A fitted model's guesses for real and hypothetical materials

[ML-r2SCAN+rVV10] CoSn2(110)/LiO(0001) interface (remark: this method failed a lab check): work of separation (WoS) = 1.84 J/m2
[ML-r2SCAN] AlSrKP2 in P2/c: heat of formation = -0.97 eV atom⁻¹
[ML-r2SCAN with HSE06 band edges] YCuO2 in R-3m, H_i center (remark: further charges may be stable): transition level ε(+/0) measured from the VBM = 1.53 eV
[ML-r2SCAN] Ca7SiAs2O10 (10-11) surface in R-3m, from the bulk band edges: ionization energy = 3.68 eV
[ML-r2SCAN, quasi-harmonic to first order] V4Ca4Na4AgO16F in I-4: direction-averaged linear expansion coefficient αL(300 K) computed with the r2SCAN functional = 15.8 ppm/°C
[ML-r2SCAN+rVV10] BiCu2AgTe4 in I-42m, neutral V_Te center, Te-rich regime: formation energy = 1.05 eV
[ML-r2SCAN+rVV10 with HSE06 band edges] WSi2(110)/1L-MoS2 junction (remark: this method failed a lab check): barrier height ΦBn = 0.50 eV
[ML-r2SCAN+rVV10] In16As15P in I-43m, temperature: 300: isotope-pure κph at T = 300 K, averaged over directions (BTE, r2SCAN) = 20.5 W m⁻¹ K⁻¹
[ML-r2SCAN] Sn2YLaP2 in P2_1: predicted energy band gap = 0.00 eV
[ML-r2SCAN] YCo2V in R-3m: plasma frequency = 2.40 eV
[ML-HSE06 with spin–orbit coupling] In0.5Al0.0625Ga0.4375As/SiGe (Ge content 18.75%) heterostructure, pseudomorphic on Ge(110) (remark: this method failed a lab check): conduction band offset Ec(second layer) − Ec(first layer) = -0.06 eV
[ML-r2SCAN with HSE06 band edges] V2Ga5 on InAs(001) (remark: this method failed a lab check): barrier height ΦBn = -0.35 eV
[ML-r2SCAN] Si33.2Sc4.1O42.6N20 glass (remark: a learned potential made the glass): ΔE_form = -2.30 eV atom⁻¹
[ML-r2SCAN+rVV10] RbCdScTe3 in Cmcm: predicted energy band gap = 1.33 eV
[ML-r2SCAN+rVV10 with HSE06 band edges] P42/nmc ZrO2(100) on I4/mmm K2HgO2(110): valence band offset Ev(film) − Ev(substrate) = -0.09 eV
[ML-r2SCAN on a learned potential's paths] V4HfS8 in P6_3/mmc, vanadium interstitial migration, ion charge: 1, path: the easiest: migration energy barrier = 1.49 eV